Estimates for ideal, clean interfaces

surrogate r²SCAN+rVV10 run on Pnma Sr3SiO(100) covered by Ama2 Sr2SnS4(100) finished: work per unit area to separate the interface into two free surfaces = 1.52 J/m2
surrogate r²SCAN+rVV10 run on P42/mnm RuO2(110) on R-3m KLaS2(0001) (remark: this method failed a lab check: work of separation) finished: work per unit area to separate the interface into two free surfaces = 0.53 J/m2
surrogate r²SCAN+rVV10 run on Pd(001) deposited on Si-terminated La2SiO5(010) (X1 oxyorthosilicate type) (remark: this method failed a lab check: a work of adhesion's change between two substrates) finished: reversible work per unit area to separate the interface into two free surfaces = 0.98 J/m2
surrogate r²SCAN+rVV10 run on P63/mmc LaSeF(10-12) covered by Pmmn RuB2(110) (remark: this method failed a lab check: work of separation) finished: work per unit area to separate the interface into two free surfaces = 1.3 J/m2
surrogate r²SCAN+rVV10 run on Cmce LaOS(201) covered by Fm-3m YSb(100) (remark: this method failed a lab check: work of separation) finished: work per unit area to separate the interface into two free surfaces = 1 J/m2
surrogate r²SCAN+rVV10 run on Pm-3m Ni3Si(111) covered by P6/mmm AlB2(10-11) finished: work per unit area to separate the interface into two free surfaces = 3.62 J/m2
surrogate r²SCAN+rVV10 run on Ni(111) deposited on Nb-terminated NbB2(0001) (aluminium diboride type) (remark: this method has passed no lab check, and failed one on pairs that react) finished: reversible work per unit area to separate the interface into two free surfaces = 5.31 J/m2
surrogate r²SCAN+rVV10 run on Fm-3m Ba2MgWO6(100) on Pbca ZnSb(100) finished: work per unit area to separate the interface into two free surfaces = 0.55 J/m2
surrogate r²SCAN+rVV10 run on Zn(0001) deposited on W5Si3(101) (W5Si3 type) (remark: this method has passed no lab check, and failed one on pairs that react) finished: reversible work per unit area to separate the interface into two free surfaces = 2.65 J/m2
surrogate r²SCAN+rVV10 run on Pm-3n W(100) on P-4m2 InGaP2(001) [zincblende (100)] (remark: this method failed a lab check: work of separation) finished: work per unit area to separate the interface into two free surfaces = 3.41 J/m2
surrogate r²SCAN+rVV10 run on Pd(001) on ReB2(11−20) (rhenium diboride structure) (remark: this method has passed no lab check, and failed one on pairs that react) finished: reversible work per unit area to separate the interface into two free surfaces = 4.65 J/m2
surrogate r²SCAN+rVV10 run on Fm-3m YH2(110) covered by Pm-3m TmIn3(110) finished: work per unit area to separate the interface into two free surfaces = 1.58 J/m2
surrogate r²SCAN+rVV10 run on Pm-3m K3OI(100) on P4/nmm TmOI(001) finished: work per unit area to separate the interface into two free surfaces = 0.5 J/m2
surrogate r²SCAN+rVV10 run on P-3m1 HfS2(0001) covered by I41/amd CaCrO4(100) finished: work per unit area to separate the interface into two free surfaces = 0.29 J/m2
surrogate r²SCAN+rVV10 run on Fd-3m YNi2(110) on Pm-3n Nb3Au(110) finished: work per unit area to separate the interface into two free surfaces = 4.65 J/m2
surrogate r²SCAN+rVV10 run on P-3m1 TiSe2(0001) covered by Im-3m Na(111) finished: work per unit area to separate the interface into two free surfaces = 1.27 J/m2
surrogate r²SCAN+rVV10 run on R-3m Ba2PCl(10-14) covered by P21/m PbTi3O7(001) finished: work per unit area to separate the interface into two free surfaces = 1.03 J/m2
surrogate r²SCAN+rVV10 run on Cmcm Ta3N5(110) covered by Cm AlGa3N4(010) [wurtzite (11-20)] finished: work per unit area to separate the interface into two free surfaces = 1.8 J/m2
surrogate r²SCAN+rVV10 run on R-3m RbSmSe2(0001) covered by Fm-3m Au(111) (remark: this method failed a lab check: work of separation) finished: work per unit area to separate the interface into two free surfaces = 0.43 J/m2
surrogate r²SCAN+rVV10 run on R-3m NaLuS2(10-14) covered by P63/mmc Ti2InN(0001) (remark: this method failed a lab check: work of separation) finished: work per unit area to separate the interface into two free surfaces = 1.65 J/m2
surrogate r²SCAN+rVV10 run on Fm-3m TiN(100) on Fm-3m Ag(110) finished: work per unit area to separate the interface into two free surfaces = 1.28 J/m2
surrogate r²SCAN+rVV10 run on I-42d AgGaSe2(101) covered by I4/mcm Ni2B(211) (remark: this method failed a lab check: work of separation) finished: work per unit area to separate the interface into two free surfaces = 1.64 J/m2
surrogate r²SCAN+rVV10 run on Rh(111) deposited on Sr-terminated SrVO3(001) (cubic perovskite type) (remark: this method has passed no lab check, and failed one on pairs that react) finished: reversible work per unit area to separate the interface into two free surfaces = 1.31 J/m2
surrogate r²SCAN+rVV10 run on Pm-3m SrHg(100) covered by Pnma NiGe(001) finished: work per unit area to separate the interface into two free surfaces = 2 J/m2